Within ML-r²SCAN, In2BiAg3 (space group C2/c) is found to have an average interband ε₂ between 800 and 2500 nm of 61.0.
Within ML-r²SCAN, Cu4Y3N2 (space group C2/m) is found to have an average interband ε₂ between 800 and 2500 nm of 22.0.
AuY6O5 (space group Cmmm) was studied in ML-r²SCAN, where its average interband ε₂ between 800 and 2500 nm equals 27.2.
La2GeTe (space group R-3m) was studied in ML-r2SCAN+rVV10, where its average interband ε₂ between 800 and 2500 nm equals 13.6.
Within ML-r²SCAN, Ir4Co3Sc (space group R-3m) is found to have an average interband ε₂ between 800 and 2500 nm of 59.0.
Sb2Ag12Ga5 (space group R-3m) was studied in ML-r²SCAN, where its average interband ε₂ between 800 and 2500 nm equals 66.3.
Within ML-r²SCAN, Sc4SeF3 (space group Pm-3m) is found to have an average interband ε₂ between 800 and 2500 nm of 17.3.
Within ML-r²SCAN, In5PtCa3 (space group P-62m) is found to have an average interband ε₂ between 800 and 2500 nm of 29.6.
AlPdCaP2 (space group I-4m2) was studied in ML-r²SCAN, where its average interband ε₂ between 800 and 2500 nm equals 9.1.
Within ML-r²SCAN, InTa5 (space group P-4c2) is found to have an average interband ε₂ between 800 and 2500 nm of 45.9.
Pt5KCaGe2 (space group P4/mmm) was studied in ML-r²SCAN, where its average interband ε₂ between 800 and 2500 nm equals 34.8.
Y3Mg3PdGe2 (space group P-62m) was studied in ML-r²SCAN, where its average interband ε₂ between 800 and 2500 nm equals 24.2.